Machine-learning estimates, not calculations

magnesia, O-site N adjacent to Cu at an interstitial site by ML-estimated DFT-HSE06 (remark: shallow levels aren't counted) → charge-state transition level (0/2-) referenced to the VBM 6.36 eV
elemental silicon, Cu at an interstitial site adjacent to Cu at an interstitial site by ML-DFT-HSE06 (remark: shallow levels aren't counted) → charge-state transition level (2+/+) referenced to the VBM 0.55 eV
beryllia (P6<sub>3</sub>mc, #186), interstitial Ru (Ru<sub>i</sub>) diffusion, wurtzite, charge state +1 by ML-DFT-r2SCAN → migration barrier 1.46 eV
aluminium, Al-vacancy-assisted migration of Al-site As by estimated DFT-r2SCAN → migration barrier 0.87 eV
monoclinic hafnium dioxide, Hf-site C adjacent to Hf-site Mo by ML-estimated DFT-HSE06 (remark: shallow levels aren't counted) → charge-state transition level (0/-) referenced to the VBM 4.07 eV
titania (I4<sub>1</sub>/amd, #141), interstitial Cl (Cl<sub>i</sub>) diffusion, anatase, charge state +3 by surrogate DFT-r2SCAN → migration barrier 1.44 eV
monoclinic zirconium oxide (P2<sub>1</sub>/c, #14), Zr-site In adjacent to Ni at an interstitial site by ML-predicted DFT-HSE06 → binding energy (Fermi level at the host's own trapped hole's level, > 0 is attractive) 0.37 eV
gallium(III) arsenide, Ga-site Cd adjacent to Ga-site Hf by surrogate DFT-HSE06 → binding energy (neutral defects, > 0 is attractive) 1.67 eV
4H-carborundum, C-site Mo adjacent to N at an interstitial site by ML-estimated DFT-HSE06 (remark: shallow levels aren't counted) → charge-state transition level (3+/2+) referenced to the VBM 0.05 eV
indium(III) phosphide, interstitial C (C<sub>i</sub>) diffusion, charge state -2 by surrogate DFT-r2SCAN → migration barrier 1.25 eV
indium gallium zinc oxide (P2/m, #10), In-site Al adjacent to interstitial O, modeled as an ordered alloy by estimated DFT-HSE06 (remark: shallow levels aren't counted) → charge-state transition level (+/0) referenced to the VBM 0.89 eV
hafnium zirconate (Pc, #7), O-site As adjacent to Zr-site B, modeled as an ordered alloy by ML-estimated DFT-HSE06 → binding energy (Fermi level at the host's own trapped hole's level, > 0 is attractive) 3.23 eV
aluminium nitride, N-site As adjacent to Al-site Ga by ML-predicted DFT-HSE06 → binding energy (neutral defects, > 0 is attractive) 0.14 eV
2H-tungsten disulphide, W-site B adjacent to W-site Ba by estimated DFT-HSE06 → binding energy ((B<sub>W</sub>–Ba<sub>W</sub>)′′′ from B<sub>W</sub>′′ + Ba<sub>W</sub>′, > 0 is attractive) 0.99 eV
α-quartz SiO2 (P3221), interstitial Li next to interstitial N by ML-estimated DFT-HSE06 (remark: shallow levels aren't counted) → charge-state transition level (+/0) referenced to the VBM 2.41 eV
carbon (Fd-3m, #227), C-vacancy-assisted migration of C-site H, diamond-cubic, charge state -1 by estimated DFT-HSE06 → migration barrier 4.58 eV
rhombohedral perovskite lanthanum aluminum oxide, Al-site Sc adjacent to Cr at an interstitial site by estimated DFT-HSE06 → binding energy ((Sc<sub>Al</sub>–Cr<sub>i</sub>)<sup>•</sup> from Sc<sub>Al</sub><sup>×</sup> + Cr<sub>i</sub><sup>•</sup>, > 0 is attractive) 0.23 eV
β-trisilicon tetranitride (P6<sub>3</sub>/m, #176), Si-site Ga adjacent to Li at an interstitial site by surrogate DFT-HSE06 (remark: shallow levels aren't counted) → charge-state transition level (0/2-) referenced to the VBM 5.2 eV
dicopper oxide (Pn-3m, #224), interstitial Cr (Cr<sub>i</sub>) diffusion, cuprite, charge state +3 by ML-predicted DFT-r2SCAN → migration barrier 0.88 eV
zinc(II) oxide, Zn-site Cd adjacent to an O vacancy defect by ML-predicted DFT-HSE06 → binding energy (neutral defects, > 0 is attractive) 0.52 eV
alpha-quartz germanium oxide (P3<sub>1</sub>21, #152), Ge-site Ga adjacent to O-site P by ML-estimated DFT-HSE06 (remark: shallow levels aren't counted) → charge-state transition level (-/2-) referenced to the VBM 4.59 eV
h-BN (P63/mmc), Be on B's site next to La on B's site by ML-DFT-HSE06 → binding energy ((Be<sub>B</sub>–La<sub>B</sub>)′ from Be<sub>B</sub>′ + La<sub>B</sub><sup>×</sup>, > 0 is attractive) 0.22 eV
bixbyite indium sesquioxide (Ia-3, #206), In-site Na adjacent to In-site Ti by surrogate DFT-HSE06 → binding energy ((Na<sub>In</sub>–Ti<sub>In</sub>)<sup>••</sup> from Na<sub>In</sub><sup>•</sup> + Ti<sub>In</sub><sup>•</sup>, > 0 is attractive) 0.14 eV
aluminium oxide (C2/m, #12), interstitial F (F<sub>i</sub>) diffusion, θ-phase, charge state +1 by ML-DFT-r2SCAN → migration barrier 1.36 eV